# ML estimates for possibly hypothetical materials

ML-r²SCAN run on Ir₉CrGa₂ [P4/mmm] finished: bare plasma frequency ω_pl = 4.47 eV